Li6Nb2O7 [P-1] was studied in ML-r2SCAN meta-GGA, where its mean electron effective mass equals 1.6 m_e.